Values estimated by a neural network for known or invented materials

Formula & Theory & Remark & Work of separation [J/m2] \\
\hline
cubic SrTiO$_3$(110)/hexagonal SrP(10$\bar{1}$0) interface & ML-r²SCAN+rVV10 & this method failed a lab check & 1.37 \\
cubic LiBr(110)/tetragonal BiOF(001) interface & ML-r²SCAN+rVV10 & this method failed a lab check & 0.51 \\
P42/mnm MgSb2O6(100) on F-43m ZnSe(110) & ML-r²SCAN+rVV10 & this method failed a lab check & 0.73 \\
cubic ThO$_2$(110)/rhombohedral Ti$_2$O$_3$(01$\bar{1}$2) interface, fit 2 & ML-r²SCAN+rVV10 & this method failed a lab check & 1.60 \\
C49 HfGe$_2$(021)/cubic MgAl$_2$O$_4$(100) interface & ML-r²SCAN+rVV10 & this method failed a lab check & 1.56 \\
P213 RuSi(100) on Fm-3m HoTe(100) & ML-r²SCAN+rVV10 & this method failed a lab check & 2.20 \\
monoclinic Te$_2$O$_5$(001)/cubic Si(110) interface & ML-r²SCAN+rVV10 & this method failed a lab check & 2.56 \\
columbite-type CaNb$_2$O$_6$(110)/monoclinic TaON(100) interface & ML-r²SCAN+rVV10 & this method failed a lab check & 1.43 \\
body-centered cubic Li(110)/rhombohedral LiPb(10$\bar{1}$1) interface & ML-r²SCAN+rVV10 & this method failed a lab check & 1.26 \\
α-W(111)/cubic PbS(111) interface & ML-r²SCAN+rVV10 & this method failed a lab check & 2.53 \\
tetragonal HfSiS(001)/tetragonal HgCdTe$_2$(100) [zincblende (110)] interface & ML-r²SCAN+rVV10 & this method failed a lab check & 0.21 \\
tetragonal CdSnAs$_2$(110)/monoclinic Cu$_2$GeSe$_3$(010) interface & ML-r²SCAN+rVV10 & this method failed a lab check & 0.99 \\
monoclinic LuNbO$_4$(010)/cubic SrO(100) interface & ML-r²SCAN+rVV10 & this method failed a lab check & 0.89 \\
cubic GaP(100)/cubic Cu$_3$TaSe$_4$(110) interface & ML-r²SCAN+rVV10 & this method failed a lab check & 1.01 \\
hexagonal VB$_2$(10$\bar{1}$1)/tetragonal Bi$_2$OS$_2$(001) interface & ML-r²SCAN+rVV10 & this method failed a lab check & 0.99 \\
tetragonal HgCdTe$_2$(001) [zincblende (100)]/cubic BaSe(100) interface & ML-r²SCAN+rVV10 & this method failed a lab check & 0.41 \\